Machine-learning estimates, not calculations

anatase TiO2, complex of a copper interstitial and a fluorine interstitial by ML-predicted HSE06 => binding energy with the Fermi level at the host's own trapped hole's level 0.03 eV
wurtzite AlN, interstitial nickel next to an extra, interstitial nickel atom by ML-HSE06 (remark: shallow levels aren't counted) => thermodynamic +1/0 level above the valence band 2.64 eV
sapphire (Al2O3), I on O's site next to La on Al's site by surrogate HSE06 => complex binding energy with E_F at mid-gap 0.74 eV
HfZrO4 (space group Pc), As substituting for Hf immediately neighbouring one B atom in place of a host Zr atom, an ordered alloy by ML-estimated HSE06 (remark: shallow levels aren't counted) => position of the +2/+1 level above the VBM 0.75 eV
β-Si3N4, nearest-neighbor pair of a calcium atom occupying a silicon site and a Be_Si substitution by estimated HSE06 => defect-pair binding energy for Be_Si(-2) + Ca_Si(-2) → Be_Si–Ca_Si(-4) -1.91 eV
InGaZnO4 (space group P2/m), nearest-neighbor pair of iron on the indium site and cadmium at a gallium site, an ordered alloy by ML-HSE06 (remark: shallow levels aren't counted) => 0/-1 ionization level above the VBM 0.89 eV
rhombohedral LaAlO3, W_La substitution beside a silicon atom occupying an aluminum site by ML-HSE06 => binding energy of the complex formed via Si_Al(+1) + W_La(-1) → Si_Al–W_La(0) 0.25 eV
rock-salt MgO, complex of a Nb atom occupying a Mg site and an extra, interstitial Co atom by ML-predicted HSE06 => binding energy (positive if they attract) (Fermi level at the conduction band's bottom) 1.12 eV
cubic Sc2O3 (space group Ia-3), As_Sc-Li_Sc complex by ML-predicted HSE06 (remark: shallow levels aren't counted) => E(+2/+1) − E_VBM 0.82 eV
wurtzite GaN, S on N's site next to interstitial Li by ML-estimated HSE06 => binding energy (Fermi level at the conduction band's bottom) -0.42 eV
HfSiO4 (space group I41/amd), complex of Na replacing a Si atom and a Na atom at an interstitial site by estimated HSE06 (remark: shallow levels aren't counted) => +2/+1 thermodynamic level (from VBM) 0.73 eV
monoclinic ZrO2, nearest-neighbor pair of La on the Zr site and Ga on the O site by ML-predicted HSE06 => association energy for Ga_O(0) + La_Zr(-1) → Ga_O–La_Zr(-1) 0.56 eV
cubic InP (space group F-43m), Ca atom occupying an In site paired with Cd in place of one In atom by surrogate HSE06 (remark: shallow levels aren't counted) => position of the 0/-1 level above the VBM 0.1 eV
monoclinic HfO2, Ag occupying one Hf site as a nearest neighbour of a single Al atom replacing Hf by ML-HSE06 (remark: shallow levels aren't counted) => 0/-1 level, VBM-referenced 1.03 eV
β-Ga2O3, Ta occupying one Ga site paired with P on the O sublattice at nearest-neighbour distance by estimated HSE06 => binding energy with the Fermi level at the conduction band's bottom 0.24 eV
YOF, +5 state of Sb(i), rhombohedral by surrogate r2SCAN => migration barrier 3.03 eV
In0.5Ga0.5As, with In and Ga in alternate (001) planes (the real alloy is mostly random), Nb in place of one Ga atom next to P at a Ga site by ML-predicted HSE06 => binding energy, neutral complex from neutral partners 0.28 eV
zinc-blende GaAs, scandium atom occupying a gallium site beside a Cu_Ga substitution by estimated HSE06 => binding energy at E_F = the conduction band's bottom 0.03 eV
GaP (space group F-43m), Ta migration by the interstitial mechanism, zinc-blende, charge 0 by ML-predicted r2SCAN => migration barrier 1.7 eV
zinc-blende CdTe, N_i-Na_i complex by estimated HSE06 => reaction energy gain for N_i(-1) + Na_i(+1) → N_i–Na_i(0) 0.69 eV
Si2N2O (space group Cmc21), C substituting N and migrating via a N vacancy carrying total charge +2, orthorhombic by estimated HSE06 => migration enthalpy 3.98 eV
diamond-cubic Ge, Zn_Ge substitutional defect as a nearest neighbour of Bi at a site normally held by Ge by ML-estimated HSE06 => E_B (neutral) 1.55 eV
diamond cubic Si (space group Fd-3m), Cd on Si's site next to interstitial F by estimated HSE06 => binding energy (positive if they attract) (Fermi level at the valence band's top) 0.77 eV
cubic diamond (C), Al_C-Re_C complex by ML-HSE06 (remark: shallow levels aren't counted) => distance of the +1/0 level below the conduction band 1.8 eV
SiC (space group P63mc), +1 state of O_C bound to a nearest-neighbour C vacancy, 4H by surrogate HSE06 => kinetic barrier to long-range diffusion 3.8 eV
bixbyite In2O3, substitutional molybdenum on the indium sublattice paired with a hydrogen atom at an interstitial site by ML-estimated HSE06 => binding energy of the +2 complex -0.3 eV
zinc-blende SiGe, Fe interstitial beside B replacing a Ge atom, an ordered alloy by surrogate HSE06 (remark: shallow levels aren't counted) => location of ε(0/-1) above the valence band edge 0.92 eV
fcc Rh, vacancy-assisted Pt on Rh sites (with V_Rh) by estimated r2SCAN => diffusion barrier 1.9 eV
CaF2 (space group Fm-3m), complex of boron on the calcium site and sodium on the calcium site by ML-estimated HSE06 (remark: shallow levels aren't counted) => depth of the +1/0 level below the CBM 8.14 eV
hexagonal La2O3, C on La's site next to N on O's site by ML-predicted HSE06 => binding energy of the complex formed via C_La(+1) + N_O(+2) → C_La–N_O(+3) 1.55 eV
α-quartz SiO2, nearest-neighbor pair of zinc at a silicon site and lutetium replacing a silicon atom by surrogate HSE06 => binding energy of the +1 complex 2.19 eV